We used a machine-learned model to estimate what the named method would give for every value below; these are not calculations or measurements. Some random noise has been added.

Our ML-predicted r2SCAN+rVV10 estimate of the separation energy per unit area (after relaxation, impurity kept on the side that minimizes the energy) for Zn (0001) deposited over Cl impurities at 3.2e14 cm⁻² on LiGaO2 (100) (remark: this method failed a lab check: a work of adhesion's change between two substrates) is 1.2 J m-2.
With exchange and correlation described by ML-predicted r2SCAN+rVV10, the relaxed interfacial work of separation for Ca (111) on Al-terminated Ti2AlC (0001) with 7.2e14 B atoms per square centimetre between them (remark: this method has passed no lab check, and failed one on pairs that react) is 1.7 J m-2.
Checked the ML-predicted r2SCAN+rVV10 separation energy per unit area (after relaxation, impurity kept on the side that minimizes the energy) for Pt (111)/MgGa2O4 (001) with 1.0e15 F atoms per square centimetre between film and substrate (remark: this method failed a lab check: a work of adhesion's change between two substrates) and got 1.0 J m-2.
According to ML-predicted r2SCAN+rVV10, the relaxed work of separation (impurity left on the energetically preferred surface) for a film of Ni (001) on SrF2 (111) with S at 4.2 atoms per nm² at the interface (remark: this method failed a lab check: a work of adhesion's change between two substrates) equals 0.5 J m-2.
If you need the interfacial work of separation (both surfaces relaxed, impurity retained by the one that binds it more strongly) for W (110) on TiN (110) with N at a coverage of 0.82 ML between them (remark: this method has passed no lab check, and failed one on pairs that react), ML-predicted r2SCAN+rVV10 gives 2.8 J m-2.
Going by ML-predicted r2SCAN, the relaxed work of separation for MgCO3 (10-14) coated with Cu (001), with F at an areal density of 5.9 nm^-2 at the boundary (remark: not checked against measurements) should be about 0.69 J m-2.
[ML-predicted r2SCAN] The work of separation for VC (001) coated with Ni (001), with a sheet density of 1.2e15 P atoms per cm² at the boundary (remark: not checked against measurements) is 0.57 J m-2.
The ML-predicted r2SCAN value of the work of adhesion (energy per area to part the interface into relaxed surfaces, leaving the impurity where the energy is lower) for the NiAl (110)/MoSi2 (001) interface with 9.8 B atoms per square nanometre (remark: not checked against measurements) is about 2.08 J m-2.
Our ML-predicted r2SCAN+rVV10 estimate of the relaxed separation work (lower of the values for leaving the impurity on the film or on the substrate) for an interface holding 0.25 ML of Cr between Sn (100) and ZnO (10-10) (remark: this method failed a lab check: a work of adhesion's change between two substrates) is 1.1 J m-2.
For the relaxed interfacial work of separation for the interface between Cd (0001) and SnO (001) containing 7.8 atoms/nm² of F (remark: this method failed a lab check: a work of adhesion's change between two substrates), the ML-predicted r2SCAN+rVV10 value is 0.59 J m-2.
For the Sn (100)/polar orthorhombic hafnia-type ZrO2 (110) boundary decorated with C at an areal density of 5.4 nm^-2 (remark: not checked against measurements), the interfacial work of separation (both surfaces relaxed, impurity retained by the one that binds it more strongly) at the ML-predicted r2SCAN level of theory is 0.21 J m-2.
The ML-predicted r2SCAN prediction for the relaxed work of adhesion of the Ag (111)/tetragonal zirconia-type ZrO2 (001) stack with F at a coverage of 3/4 ML between the layers (remark: not checked against measurements) is 1.1 J m-2.
Going by ML-predicted r2SCAN+rVV10, the work of adhesion (energy per area to part the interface into relaxed surfaces, leaving the impurity where the energy is lower) for a film of Pd (111) on BaO-terminated BaSnO3 (001) with S at an areal density of 2.9 nm^-2 at the interface (remark: this method failed a lab check: a work of adhesion's change between two substrates) should be about 0.7 J m-2.
The ML-predicted r2SCAN+rVV10 value of the relaxed work of adhesion for a layer of In (101) on a substrate of LiF (001) with S at a dose of 1.3e15 cm^-2 sandwiched between them (remark: this method failed a lab check: a work of adhesion's change between two substrates) is 0.4 J m-2.
The short answer is that the ML-predicted r2SCAN work of separation after relaxation for an overlayer of Pd (111) on tetragonal zirconia-type HfO2 (101) with an amount of O equivalent to 0.14 ML at the buried interface (remark: not checked against measurements) is 0.9 J m-2.
Modelling the Pt (111)/polar orthorhombic hafnia-type ZrO2 (210) stack with O at a coverage of 0.62 ML between the layers (remark: not checked against measurements) with ML-predicted r2SCAN, one finds that the film-substrate work of separation (including relaxation, with the impurity remaining on the surface where it is more stable) is about 0.5 J m-2.
Note that the ML-predicted r2SCAN interfacial work of separation for rock salt-type TaN (001) coated with Ag (111), with 14.2 H atoms per square nanometre at the boundary (remark: not checked against measurements) is 0.70 J m-2.
Next is a layer of Sc (0001) on a substrate of W2C (111) with O impurities at 2.0e14 cm⁻² sandwiched between them (remark: not checked against measurements), where ML-predicted r2SCAN puts the relaxed work of separation (impurity left on the energetically preferred surface) at 3.45 J m-2.
